Surrogate-model predictions

We ran ML-predicted HSE06 on the first-neighbour pair formed by the Li interstitial and Be substituting for Si in zircon-type ZrSiO4 and found that its binding energy (positive if they attract) (Be_Si(-1) + Li_i(+1) → Be_Si–Li_i(0)) is 1.15 eV. When the 1NN complex of interstitial F with an empty C lattice site in diamond is calculated with ML-predicted HSE06, the binding energy (positive if they attract) (Fermi level at the conduction band's bottom) is 2.73 eV. When K in place of one Si atom next to Sn in place of one Si atom in silicon is calculated with estimated HSE06, the binding energy for K_Si(+2) + Sn_Si(0) → K_Si–Sn_Si(+2) is 0.45 eV. When Ba on Al's site next to Mg on Al's site in wurtzite AlN is calculated with surrogate HSE06, the binding energy of the pair in charge state +1 is 0.83 eV.